Rough figures, taken from calculations and perturbed at random

With approximate DFT-HSE06, we obtain for the Cl–Na complex (Cl_O–Na_Cu) in cuprite (copper(I) oxide) an association energy for neutral defects (energy released on pairing) of 0.2 eV.